Estimates for ideal, clean interfaces

Within ML-predicted r²SCAN+rVV10, P4/mmm TiAl(001) on P63/mmc Dy(10-10) is found to have a separation work of 2.94 J/m^2. Within ML-predicted r²SCAN+rVV10, P6/mmm HfB2(10-11) on P63/mmc Zr(10-11) is found to have a separation work of 4.17 J/m^2. Within ML-predicted r²SCAN+rVV10, PdSe₂(001) grown on WSe₂(0001) is found to have a separation work of 0.35 J/m^2. Within ML-predicted r²SCAN+rVV10, PdTe(101̄0) grown on ZnSb₂O₆(101) (remark: this method failed a lab check: work of separation) is found to have a separation work of 0.55 J/m^2. Within ML-predicted r²SCAN+rVV10, rock-salt NbN(100) grown on Nb₃Al₂C(100) is found to have a separation work of 3.54 J/m^2. Within ML-predicted r²SCAN+rVV10, rhombohedral CuAlO₂(011̄2) grown on BaWO₄(001) is found to have a separation work of 0.87 J/m^2. Within ML-predicted r²SCAN+rVV10, NiB(110) grown on Ni₃S₂(101̄1) is found to have a separation work of 2.62 J/m^2. Within ML-predicted r²SCAN+rVV10, AlInN₂(100) [wurtzite (11-20)] grown on KMgF₃(100) is found to have a separation work of 1.44 J/m^2. Within ML-predicted r²SCAN+rVV10, Sr(111)/N-terminated Ti₃AlN(001) (remark: this method has passed no lab check, and failed one on pairs that react) is found to have an ideal work of separation (W_sep) of 1.27 J/m^2. Ir₃Ge₇(100) grown on TbAs(100) was studied in ML-predicted r²SCAN+rVV10, where its separation work equals 1.33 J/m^2. Within ML-predicted r²SCAN+rVV10, Hf(0001)/Al-terminated Nb₂AlC(0001) (remark: this method has passed no lab check, and failed one on pairs that react) is found to have an ideal work of separation (W_sep) of 3.75 J/m^2. Within ML-predicted r²SCAN+rVV10, Be(0001)/Mo₂N(101) (remark: this method has passed no lab check, and failed one on pairs that react) is found to have an ideal work of separation (W_sep) of 3.44 J/m^2. Within ML-predicted r²SCAN+rVV10, NdS(100) grown on LaS(100) is found to have a separation work of 1.64 J/m^2. Na₂S(111) grown on FeGa₃(111) was studied in ML-predicted r²SCAN+rVV10, where its separation work equals 0.68 J/m^2. SrSn(111) grown on ilmenite-type CaSnO₃(101̄4) was studied in ML-predicted r²SCAN+rVV10 (remark: this method failed a lab check: work of separation), where its separation work equals 1.14 J/m^2. Fm-3m YH2(110) on Pm-3m TmIn3(110) was studied in ML-predicted r²SCAN+rVV10, where its separation work equals 1.6 J/m^2. Within ML-predicted r²SCAN+rVV10, InGaP₂(112) [zincblende (110)] grown on RbTmO₂(101̄1) is found to have a separation work of 0.78 J/m^2. Within ML-predicted r²SCAN+rVV10, CaCrO₄(110) grown on Cu₂CdSiS₄(110) is found to have a separation work of 0.5 J/m^2. TbZn(100) grown on NaCl(100) was studied in ML-predicted r²SCAN+rVV10 (remark: this method failed a lab check: work of separation), where its separation work equals 0.49 J/m^2. Li(100) grown on TbVO₄(110) was studied in ML-predicted r²SCAN+rVV10 (remark: this method failed a lab check: work of separation), where its separation work equals 1.75 J/m^2. LaZn(100) grown on Y₃TaO₇(010) was studied in ML-predicted r²SCAN+rVV10 (remark: this method failed a lab check: work of separation), where its separation work equals 1.42 J/m^2. Within ML-predicted r²SCAN+rVV10, hexagonal GaN(0001)A grown on 4H SiC(0001)A is found to have a separation work of 4.15 J/m^2. NbIr(110) grown on Sm₂O₂S(0001) was studied in ML-predicted r²SCAN+rVV10 (remark: this method failed a lab check: work of separation), where its separation work equals 2.17 J/m^2. Within ML-predicted r²SCAN+rVV10, P6/mmm Li3N(11-20) on P63/m Sr3GaN3(0001) is found to have a separation work of 1.36 J/m^2.